Rough figures, taken from calculations and perturbed at random

Task: estimate the approximate HSE06 hybrid DFT result for a substitutional strontium impurity at the zirconium site paired with a substitutional magnesium impurity at the zirconium site in monoclinic zirconium dioxide (P2_1/c, #14) (remark: the host may rearrange around Mg_Zr–Sr_Zr(0); the host may rearrange around Mg_Zr–Sr_Zr(-2)).
Answer: transition level ε(0/2−) measured from the VBM 0.89 eV

Q: What does approximate HSE06 hybrid DFT give for a substitutional nitrogen impurity at the oxygen site paired with a substitutional lutetium impurity at the hafnium site in monoclinic hafnia (remark: the host may rearrange around Lu_Hf–N_O(+2); the host may rearrange around Lu_Hf–N_O(+1))?
A: The transition level ε(2+/+) measured from the VBM is 1.93 eV.